Machine-learning estimates, not calculations

[surrogate HSE06] baddeleyite-type hafnium oxide, Li_{Hf}-Ti_{Hf} pair: E_bind ((Li_{Hf}–Ti_{Hf})^{0} formed from Li_{Hf}^{0} + Ti_{Hf}^{0}, positive = bound) = 0.33 eV
[surrogate HSE06] 4H-silicon carbide, In_{Si}-C_{i} pair: E_bind ((In_{Si}–C_{i})^{0} formed from In_{Si}^{-} + C_{i}^{+}, positive = bound) = 0.82 eV
[ML-HSE06] silicon (Si), Cu_{Si}-Ge_{Si} pair: E_bind ((Cu_{Si}–Ge_{Si})^{2-} formed from Cu_{Si}^{2-} + Ge_{Si}^{0}, positive = bound) = 0.05 eV